formula; symmetry; case; theory; specific surface energy [J m-2]
ordered Al0.25Ga1.75BiSe3(11-2) slab; C2/m; -; ML-RPBE; 0.13
Au2O3F3; R-3m; (01-12) surface; ML-r2SCAN meta-GGA; 0.19
Mn7Si4O16; P21/c; (102) surface; ML-r2SCAN meta-GGA; 0.99
MgCdZn2S4; I-4; (100) surface; ML-r2SCAN meta-GGA; 0.73
manganese cobalt silicide MnCoSi; P-3m1; (10-11) face; ML-r2SCAN meta-GGA; 1.95
ordered AlSe0.5S2.5(110) slab; P1; -; ML-r2SCAN+rVV10; 0.26
intermetallic TiTaW3Cd(001) slab; P4/nmm; -; ML-r2SCAN meta-GGA; 0.69
calcium tin oxide Ca4SnO5; P21/c; (011) face; ML-r2SCAN meta-GGA; 0.66
OSnTe3(0001) slab; P-31m; -; ML-r2SCAN meta-GGA; 0.06
calcium rhenium oxide CaReO4; I41/a; (112) face; ML-r2SCAN meta-GGA; 0.54
YNbPd2Se5; P1; (130) surface; ML-r2SCAN+rVV10; 0.59
Zr3Ag9Sn3TePt12(100) slab; I-4m2; -; ML-r2SCAN+rVV10; 1.34